ML estimates for known or invented materials (not simulated directly).

ML-r²SCAN run on Al20TiMg5O37 (Pm, No. 6) finished: shear modulus = 111 GPa
ML-r²SCAN with HSE06 band edges run on C8H8Br2F2 (P2_1/c, No. 14), C_i, optimal growth conditions for forming the defect (remark: further charges may be stable) finished: defect formation energy E^f for a mid-gap Fermi level = 3.52 eV
ML-r²SCAN+rVV10 run on hexagonal ZnO(10-10) covered by cubic CoGa(110) (remark: this method failed a lab check) finished: work of separation = 1.47 J/m2
an ML model of a dielectric-dependent hybrid + SOC run on junction between β-Al0.5Y0.25Ga1.25O3 and β-Ga2O3, pseudomorphic on β-Ga2O3(010) (remark: this method failed a lab check) finished: VBO (β-Al0.5Y0.25Ga1.25O3 − β-Ga2O3) = 0.10 eV